Surrogate-model predictions

4H-SiC, Mo(Si)-W(Si) complex by ML-HSE06 => binding energy (positive if they attract) (Mo_Si(0) + W_Si(+1) → Mo_Si–W_Si(+1)) 0.48 eV
rutile GeO2 in P42/mnm, Si on Ge's site next to interstitial Li by ML-estimated HSE06 => binding energy (positive if they attract) (Si_Ge(0) + Li_i(+1) → Si_Ge–Li_i(+1)) 0.08 eV
wurtzite ZnO in P6₃mc, Cu(Zn)-Y(Zn) complex by ML-estimated HSE06 => binding energy (positive if they attract) (Cu_Zn(0) + Y_Zn(+1) + e⁻ → Cu_Zn–Y_Zn(0)) 0.41 eV
diamond cubic Si, Ga(Si)-Nᵢ complex by ML-HSE06 => binding energy (positive if they attract) (Ga_Si(-1) + N_i(+1) → Ga_Si–N_i(0)) 0.93 eV
theta-Al2O3 in C2/m, Hf on Al's site next to interstitial Be by surrogate HSE06 => binding energy (positive if they attract) (Fermi level at mid-gap) -1.02 eV
zinc-blende AlAs in F-43m, O on As's site next to Re on Al's site by ML-estimated HSE06 => binding energy (positive if they attract) (O_As(0) + Re_Al(0) → O_As–Re_Al(0)) 0.99 eV
tetragonal SrTiO₃, Hf(Sr)-V(Sr) complex by ML-estimated HSE06 => binding energy (positive if they attract) (Hf_Sr(+1) + v_Sr(-2) → Hf_Sr–v_Sr(-1)) 0.09 eV
wurtzite GaN in P6₃mc, Clᵢ-Kᵢ complex by surrogate HSE06 => binding energy (positive if they attract) (Cl_i(-1) + K_i(+1) → Cl_i–K_i(0)) 0.82 eV
InGaZnO₄ in P2/m, La(Ga)-Ti(In) complex, ordered alloy structure by ML-HSE06 => binding energy (positive if they attract) (between neutral defects) 0.21 eV
zinc-blende CdTe in F-43m, Ag(Cd)-V(Cd) complex by ML-estimated HSE06 => binding energy (positive if they attract) (Ag_Cd(-1) + v_Cd(-2) → Ag_Cd–v_Cd(-3)) -0.54 eV
beta-Si3N4 in P63/m, Ag on Si's site next to Sb on Si's site by estimated HSE06 => binding energy (positive if they attract) (Fermi level at the conduction band's bottom) -1.64 eV
monoclinic ZrO2 in P21/c, Li on Zr's site next to Lu on Zr's site by ML-HSE06 => binding energy (positive if they attract) (Li_Zr(+1) + Lu_Zr(-1) → Li_Zr–Lu_Zr(0)) 0.88 eV
bixbyite In₂O₃, P(In)-V(In) complex by ML-HSE06 => binding energy (positive if they attract) (P_In(+2) + v_In(+1) → P_In–v_In(+3)) 0.88 eV
A-type La₂O₃, Cl(O)-N(O) complex by ML-HSE06 => binding energy (positive if they attract) (Cl_O(+1) + N_O(+1) → Cl_O–N_O(+2)) 0.34 eV
α-quartz SiO₂ in P3₂21, Sb(Si)-Te(O) complex by ML-predicted HSE06 => binding energy (positive if they attract) (Fermi level at the conduction band's bottom) 1.16 eV
HfO2 in Pca21, Se on O's site next to W on Hf's site by ML-HSE06 => binding energy (positive if they attract) (Fermi level at mid-gap) 0.81 eV
C in Fd-3m, interstitial C next to interstitial F by ML-HSE06 => binding energy (positive if they attract) (C_i(+1) + F_i(-1) + h⁺ → C_i–F_i(+1)) 3.06 eV
cubic Y2O3 in Ia-3, Se on O's site next to interstitial F by estimated HSE06 => binding energy (positive if they attract) (Se_O(0) + F_i(-1) → Se_O–F_i(-1)) 0.38 eV
sinoite (Si₂N₂O), Al(Si)-Sr(Si) complex by ML-estimated HSE06 => binding energy (positive if they attract) (between neutral defects) 1.16 eV
wurtzite AlN, Be(Al)-Naᵢ complex by ML-estimated HSE06 => binding energy (positive if they attract) (Be_Al(-1) + Na_i(+1) → Be_Al–Na_i(0)) 1.12 eV
rutile SnO2 in P42/mnm, Ga on Sn's site next to interstitial Cr by ML-estimated HSE06 => binding energy (positive if they attract) (Fermi level at the valence band's top) 0.95 eV
h-BN in P63/mmc, Mg on B's site next to Ta on B's site by ML-predicted HSE06 => binding energy (positive if they attract) (Mg_B(-1) + Ta_B(+1) → Mg_B–Ta_B(0)) 1.74 eV
zinc-blende SiGe, S substitutional on Ge neighboring vanadium in an interstitial position, ordered alloy structure by surrogate HSE06 => binding energy (positive if they attract) (between neutral defects) 1.26 eV
CuAu-I ordered InGaAs₂ in P-4m2, Sn(Ga)-Ti(In) complex, ordered alloy structure by estimated HSE06 => binding energy (positive if they attract) (Sn_Ga(+1) + Ti_In(+1) → Sn_Ga–Ti_In(+2)) -0.23 eV